# A fitted model's guesses for known or invented materials

Cu5Pb2 (space group R-3m) | ML-r²SCAN | longitudinal sound velocity v_L 3.28 km s⁻¹
intermetallic Mg3Cu (space group Pmmm, #47) | ML-r²SCAN | longitudinal sound velocity v_L 5.51 km s⁻¹
barium aluminum bismuth oxide Ba2AlBiO6 (space group Fm-3m, #225) | ML-r²SCAN | longitudinal sound velocity v_L 6.03 km s⁻¹
rhodium silicide Rh3Si4 (space group I4/mmm, #139) | ML-r²SCAN | longitudinal sound velocity v_L 6.41 km s⁻¹
Zr3SnC2 MAX phase | ML-r²SCAN | longitudinal sound velocity v_L 6.57 km s⁻¹
intermetallic YPd2In2 (space group P-3m1, #164) | ML-r²SCAN | longitudinal sound velocity v_L 4.26 km s⁻¹
platinum copper antimonide Pt2CuSb (space group Fm-3m, #225) | ML-r²SCAN | longitudinal sound velocity v_L 3.64 km s⁻¹
rubidium zinc selenide Rb6ZnSe4 (space group P2_1/m, #11) | ML-r2SCAN+rVV10 | longitudinal sound velocity v_L 2.72 km s⁻¹